Surrogate-model predictions

Compound	Space group	Case	Functional	Remark	Result
rutile GeO2	-	W in interstitial configuration in the +2 charge state	estimated r2SCAN	-	long-range migration barrier 2.05 eV
zircon-type HfSiO4	-	Y in place of one Si atom beside a Fe_Si substitution	estimated HSE06	-	complex binding energy, Fe_Si(+1) + Y_Si(-1) → Fe_Si–Y_Si(0) 0.66 eV
monoclinic HfO2	-	Sc on Hf's site next to Ta on Hf's site	estimated HSE06	-	complex binding energy, Sc_Hf(-1) + Ta_Hf(0) → Sc_Hf–Ta_Hf(-1) 0.06 eV
4H-SiC	-	Ag occupying one Si site and a single Mg atom replacing Si side by side	surrogate HSE06	-	complex binding energy for total charge -3 -0.53 eV
alpha-Al2O3	R-3c	Be on Al's site next to Zr on Al's site	surrogate HSE06	shallow levels aren't counted	transition level below conduction band (+2/+1) 7.62 eV
CaF2	Fm-3m	As on the Ca sublattice next to one O atom in place of a host F atom	ML-predicted HSE06	shallow levels aren't counted	ε(0/-2) referenced to the valence band edge 6.4 eV
SiO2	P3221	interstitial Cu in charge state 0, α-quartz	ML-estimated r2SCAN	-	hopping barrier for long-range diffusion 0.14 eV
In0.5Ga0.5As, with In and Ga in alternate (001) planes (the real alloy is mostly random)	-	H interstitial next to the Fe interstitial	ML-predicted HSE06	-	binding energy (positive if they attract) (between neutral defects) 0.31 eV
bulk 2H-WS2	-	complex of carbon in place of one sulfur atom and a tin atom occupying a tungsten site	surrogate HSE06	-	charge-conserving binding energy for C_S(0) + Sn_W(-1) → C_S–Sn_W(-1) 0.5 eV
zinc-blende ZnS	-	nearest-neighbour configuration of Al on the Zn sublattice and a single Sc atom replacing Zn	ML-HSE06	-	fixed-charge binding energy (q = 0) 0.57 eV
wurtzite AlN	-	+4 state of diffusing Hf interstitials	ML-predicted r2SCAN	-	kinetic barrier to long-range diffusion 1.87 eV
wurtzite GaN	P63mc	W_Ga-V_N pair	ML-estimated HSE06	shallow levels aren't counted	(0/-1) level measured from the valence band maximum 3.05 eV
rutile (TiO2)	-	Li on Ti's site next to interstitial Co	ML-estimated HSE06	shallow levels aren't counted	ε(-2/-3) − E_V 3.21 eV
cubic diamond (C)	-	O at an interstitial site immediately neighbouring a single P atom replacing C	estimated HSE06	shallow levels aren't counted	ε(+1/-1) above the valence band maximum 2.57 eV
bixbyite In2O3	-	Si on O's site next to a vacancy of In	ML-HSE06	-	binding energy (positive if they attract) (between neutral defects) 6.09 eV
monoclinic ZrO2	-	one In atom in place of a host Zr atom paired with Ge at a site normally held by Zr at nearest-neighbour distance	ML-HSE06	-	binding energy of the neutral pair 0.47 eV
zinc-blende GaP	-	nearest-neighbor pair of a vacant P site and a vacant P site	ML-predicted HSE06	shallow levels aren't counted	-2/-3 level relative to the VBM 2.24 eV
HfZrO4	Pc	F_O substitutional defect and one Fe atom in an interstitial position on neighbouring sites, an ordered alloy	estimated HSE06	shallow levels aren't counted	+1/-1 level relative to the VBM 5.02 eV
Ga2O3	C2/m	mobile interstitial As in charge state +1, β-phase	ML-HSE06	-	migration energy 0.51 eV
2H-WSe2	-	As substituting for Se directly beside the H interstitial	surrogate HSE06	-	binding energy of the neutral pair 2.13 eV
TiN	-	Ta substituting N and migrating via a N vacancy, rock-salt	estimated r2SCAN	-	long-range migration barrier 4.28 eV
rock-salt MgO	-	nearest-neighbor pair of scandium in place of one magnesium atom and phosphorus replacing a magnesium atom	estimated HSE06	shallow levels aren't counted	E_C − ε(+4/+2) 4.07 eV
diamond-cubic Ge	Fd-3m	1NN complex of interstitial Na with one Sn atom in place of a host Ge atom	estimated HSE06	-	binding energy of the +1 complex 0.04 eV
rutile SnO2	-	Li on Sn's site next to Zn on Sn's site	ML-predicted HSE06	shallow levels aren't counted	+1/0 thermodynamic level below the CBM 2.31 eV
cubic BN	-	-1 state of I_N with a neighbouring V_N	ML-estimated HSE06	-	hopping barrier for long-range diffusion 7.61 eV
wurtzite BeO	-	Ti_Be-V_O pair	ML-estimated HSE06	-	pair binding energy (Ti_Be(-1) + v_O(-2) → Ti_Be–v_O(-3)) 4.26 eV
zinc-blende CdTe	F-43m	one C atom in place of a host Cd atom directly beside Cl at an interstitial site	surrogate HSE06	shallow levels aren't counted	ε(+3/+1) referenced to the valence band edge 0 eV
zinc-blende SiGe	F-43m	B_Si-P_Si complex, an ordered alloy	ML-predicted HSE06	-	charge-neutral pair binding energy 1.38 eV
silicon	-	manganese interstitial beside selenium substituting for silicon	estimated HSE06	-	pair binding energy (Se_Si(0) + Mn_i(0) → Se_Si–Mn_i(0)) 1.05 eV
zinc-blende GaAs	-	H_i defect and F at an interstitial site side by side	ML-predicted HSE06	-	Fermi-level-dependent binding energy at mid-gap 0.95 eV
bulk 2H-MoS2	-	nearest-neighbor pair of oxygen at a sulfur site and aluminum in place of one molybdenum atom	ML-predicted HSE06	shallow levels aren't counted	transition level above valence band (-2/-3) 1.07 eV
zinc-blende GaSb	-	Cl on Sb's site next to interstitial N	ML-estimated HSE06	-	binding energy of the -1 complex 0.95 eV